Machine-learning estimates, not calculations

[surrogate HSE06] alpha-beryllium oxide, Cl–vacancy defect pair (ClO–VBe) (remark: shallow levels aren't counted): transition level above valence band (+3/+1) = 0.52 eV
[surrogate HSE06] carbon (C) (space group Fd-3m), Be–Zr defect pair (BeC–ZrC) (remark: shallow levels aren't counted): transition level above valence band (+1/0) = 0.86 eV
[ML-HSE06] monoclinic hafnia, Si–Cr defect pair (Si_O–Cr_i) (remark: shallow levels aren't counted): transition level above valence band (+4/+2) = 2.33 eV
[estimated HSE06] α-quartz GeO2 (space group P3121), Cl on O's site next to interstitial Mn (remark: shallow levels aren't counted): transition level above valence band (+3/+2) = 2.12 eV
[estimated HSE06] zinc telluride (ZnTe), Sn–Cu defect pair (Sn_Zn–Cu_i) (remark: shallow levels aren't counted): transition level above valence band (+3/+1) = 0.52 eV
[ML-estimated HSE06] MgO (space group Fm-3m), Cd on Mg's site next to interstitial Mn (remark: shallow levels aren't counted): transition level above valence band (+2/+1) = 3.11 eV
[ML-HSE06] C-type scandia, Be–Br defect pair (BeSc–BrO) (remark: shallow levels aren't counted): transition level above valence band (0/-2) = 5.43 eV
[ML-estimated HSE06] beta-Ga2O3 (space group C2/m), Zn on Ga's site next to interstitial Cl (remark: shallow levels aren't counted): transition level above valence band (+2/+1) = 0.44 eV
[surrogate HSE06] zircon-type hafnium silicate, Ta–Ta defect pair (TaHf–TaHf) (remark: shallow levels aren't counted): transition level above valence band (-1/-2) = 6.1 eV
[estimated HSE06] sinoite (disilicon dinitride oxide), Ca–H defect pair (Ca_Si–H_i) (remark: shallow levels aren't counted): transition level above valence band (+1/0) = 0.92 eV
[surrogate HSE06] m-zirconium dioxide, Cu–N defect pair (Cu_Zr–N_i) (remark: shallow levels aren't counted): transition level above valence band (-2/-3) = 3.34 eV
[estimated HSE06] gallium antimonide (GaSb), Ta–vacancy defect pair (TaGa–VSb) (remark: shallow levels aren't counted): transition level above valence band (+1/-1) = 0.29 eV
[ML-estimated HSE06] anatase titanium dioxide (space group I4_1/amd), Al–Cu defect pair (Al_Ti–Cu_i) (remark: shallow levels aren't counted): transition level above valence band (+3/+2) = 0.46 eV
[surrogate HSE06] hexagonal lanthana (space group P-3m1), C–Si defect pair (CO–SiLa) (remark: shallow levels aren't counted): transition level above valence band (-1/-3) = 4.96 eV
[ML-HSE06] gallium nitride (GaN), pair made of a substitutional P impurity at the Ga site and a vanadium interstitial (remark: shallow levels aren't counted): transition level above valence band (+3/+2) = 1.65 eV
[estimated HSE06] silicon (Si), pair made of a substitutional vanadium atom and an O interstitial (remark: shallow levels aren't counted): transition level above valence band (+1/0) = 0.7 eV
[ML-HSE06] alpha-quartz SiO2 (space group P3221), Nb on Si's site next to S on O's site (remark: shallow levels aren't counted): transition level above valence band (+2/+1) = 0.59 eV
[estimated HSE06] ceria (CeO2), Cd on Ce's site next to Fe on Ce's site (remark: shallow levels aren't counted): transition level above valence band (0/-1) = 1.05 eV
[ML-HSE06] 2H-WSe2 (space group P63/mmc), Hf on W's site next to Ta on W's site (remark: shallow levels aren't counted): transition level above valence band (-2/-3) = 1.04 eV
[ML-estimated HSE06] 4H-SiC (space group P63mc), F on C's site next to Te on C's site (remark: shallow levels aren't counted): transition level above valence band (+1/0) = 2.61 eV
[ML-predicted HSE06] InGaZnO4 (space group P2/m), As on Ga's site next to B on Zn's site, an ordered alloy (remark: shallow levels aren't counted): transition level above valence band (+3/+1) = 2.32 eV
[estimated HSE06] 2H-MoS2 (space group P63/mmc), F on S's site next to interstitial Mn (remark: shallow levels aren't counted): transition level above valence band (+1/0) = 1.06 eV
[ML-predicted HSE06] alpha-aluminum oxide, Hf–Cu defect pair (Hf_Al–Cu_i) (remark: shallow levels aren't counted): transition level above valence band (+2/+1) = 5.96 eV
[ML-predicted HSE06] h-boron nitride (space group P6_3/mmc), F–O defect pair (FN–ON) (remark: shallow levels aren't counted): transition level above valence band (0/-1) = 4.2 eV
[estimated HSE06] rhombohedral LaAlO3 (space group R-3c), C on O's site next to interstitial F (remark: shallow levels aren't counted): transition level above valence band (+1/-1) = 3.05 eV
[ML-estimated HSE06] bixbyite yttria, O–S defect pair (OY–SO) (remark: shallow levels aren't counted): transition level above valence band (-3/-4) = 5.2 eV
[ML-predicted HSE06] ordered Hf0.5Zr0.5O2 (space group Pc), Fe–N defect pair (Fe_i–N_i), compositionally ordered alloy (remark: shallow levels aren't counted): transition level above valence band (+2/+1) = 2.25 eV
[ML-predicted HSE06] gallium arsenide (GaAs), Cu–Mo defect pair (CuGa–MoGa) (remark: shallow levels aren't counted): transition level above valence band (-1/-2) = 1.27 eV
[ML-estimated HSE06] aluminum nitride (AlN), Cd–Co defect pair (Cd_Al–Co_i) (remark: shallow levels aren't counted): transition level above valence band (-1/-2) = 5.59 eV
[ML-HSE06] zinc oxide (ZnO), Ag–Cu defect pair (AgZn–CuZn) (remark: shallow levels aren't counted): transition level above valence band (0/-1) = 1.21 eV
[ML-predicted HSE06] alpha-tin monoxide, Cr–Cu defect pair (Cr_i–Cu_i) (remark: shallow levels aren't counted): transition level above valence band (+2/+1) = 0.29 eV
[ML-predicted HSE06] beta-Si3N4 (space group P63/m), Nb on Si's site next to O on N's site (remark: shallow levels aren't counted): transition level above valence band (+1/0) = 3.02 eV